According to ML-r²SCAN, Sc$_8$Al$_5$NiSn$_3$Pt (space group P$\bar{6}$2m) has an interband ε2 (2 eV) of 19.7.
At the ML-r²SCAN level, Y$_2$Cu$_2$O$_5$ (space group Pna2$_1$) shows a cohesive energy of 5.80 eV/atom.
According to ML-r²SCAN, Ca$_2$Ni$_3$AgP$_4$ (space group P$\bar{4}$m2) has a sunlight absorbed by an opaque piece of 44.2 %.
According to ML-r²SCAN, Gd$_2$SnSe$_2$O$_6$F$_6$ (space group Cmc2$_1$) has a widest phonon gap of 93 cm-1.
According to ML-r²SCAN+rVV10 and r²SCAN, Zr$_3$Tl$_6$SiTe$_{11}$ (space group P2$_1$2$_1$2) has a largest shear thickness coupling k2 of 1.0 %.
According to ML-r²SCAN shifted to the HSE06 gap, MgSi(GdO$_3$)$_2$ (space group R$\bar{3}$) has a refractive index at long wavelengths of 1.94.
According to ML-HSE, ordered Sn$_{0.5}$Si$_{0.5}$S$_2$ (space group P$\bar{4}$m2) has an estimated band gap with spin-orbit coupling of 1.98 eV.
At the ML-HSE06+D3 level, RbYMnTe$_3$ (space group Cmcm) shows a net moment of 0.000 μB per atom.